Machine-learning estimates, not calculations

## HfO2 (Pca21), substitutional Se on the O site in the first coordination shell of a single F atom replacing O
ML-predicted HSE06 results
energy released by the reaction F_O(-1) + Se_O(-2) → F_O–Se_O(-3): 0.85 eV

## 4H-SiC, Cu interstitial defect next to vanadium at the Si position
ML-estimated HSE06 results
pairing energy (energy cost of separating the pair) for (vanadium_Si-Cu_i)[-1] from vanadium_Si[-1] + Cu_i[0]: 1.01 eV